# Learned estimates of DFT results for real and hypothetical materials (not first-principles results)

Task: estimate the ML-r2SCAN+rVV10 result for melt-quenched amorphous Si₀.₆₅Hf₀.₃₅O₁.₁₀₆N₀.₅₉₆ (remark: a learned potential made the glass).
Answer: Young's modulus 130 GPa

Task: estimate the ML-r2SCAN+rVV10 result for amorphous As34Sb19Se47 (remark: a learned potential made the glass).
Answer: Young's modulus 18.2 GPa

Q: What does ML-r2SCAN+rVV10 give for melt-quenched amorphous Pt₉₄H₆ (2.610 g/cc) (remark: a learned potential made the glass)?
A: The Young's modulus is 137 GPa.

Task: estimate the ML-r2SCAN+rVV10 result for melt-quenched amorphous (HfO₂)₀.₈₄₅(Ta₂O₅)₀.₀₇(SiO₂)₀.₀₈₆ (remark: a learned potential made the glass).
Answer: Young's modulus 136 GPa

Task: estimate the ML-r2SCAN+rVV10 result for amorphous Ti72In11Y12Ta5 oxide (remark: a learned potential made the glass).
Answer: Young's modulus 121 GPa

Q: What does ML-r2SCAN+rVV10 give for a-InSnAlZnOx (In:Sn:Al:Zn = 33:25:25:17) (remark: a learned potential made the glass)?
A: The Young's modulus is 119 GPa.

Task: estimate the ML-r2SCAN+rVV10 result for melt-quenched amorphous (SiO₂)₀.₇₈(MgO)₀.₂₂ (remark: a learned potential made the glass).
Answer: Young's modulus 73 GPa

Task: estimate the ML-r2SCAN meta-GGA result for a-Ti₅₈Hf₇Si₁₆B₁₉ (remark: a learned potential made the glass; the modulus is about 15% above a fully relaxed glass's).
Answer: Young's modulus 153 GPa

Task: estimate the ML-r2SCAN+rVV10 result for melt-quenched amorphous (Al₂O₃)₀.₄₈₈(HfO₂)₀.₄₂₅(Ta₂O₅)₀.₀₈₇ (remark: a learned potential made the glass).
Answer: Young's modulus 149 GPa

Q: What does ML-r2SCAN+rVV10 give for melt-quenched amorphous Si₅₇C₃₀O₁₃ (2.331 g/cc) (remark: a learned potential made the glass)?
A: The Young's modulus is 140 GPa.

Task: estimate the ML-r2SCAN+rVV10 result for melt-quenched amorphous Ge₃₂Te₄₈Se₂₀ (remark: a learned potential made the glass).
Answer: Young's modulus 20.1 GPa

Q: What does ML-r2SCAN+rVV10 give for amorphous Si13Ge8Se54Te25 (remark: a learned potential made the glass)?
A: The Young's modulus is 14.2 GPa.

Q: What does ML-r2SCAN+rVV10 give for melt-quenched amorphous Si₁₈As₆Se₇₆ (remark: a learned potential made the glass)?
A: The Young's modulus is 11.8 GPa.

Task: estimate the ML-r2SCAN+rVV10 result for melt-quenched amorphous (SiO₂)₀.₆₃₉(Al₂O₃)₀.₂₉₃(K₂O)₀.₀₆₈ (remark: a learned potential made the glass).
Answer: Young's modulus 72 GPa

Q: What does ML-r2SCAN meta-GGA give for amorphous Ir81P10Nb9 (remark: a learned potential made the glass; the modulus is about 15% above a fully relaxed glass's)?
A: The Young's modulus is 179 GPa.

Task: estimate the ML-r2SCAN+rVV10 result for melt-quenched amorphous Hf₂₆Ga₁₃Ge₂₁S₄₀ (remark: a learned potential made the glass).
Answer: Young's modulus 72 GPa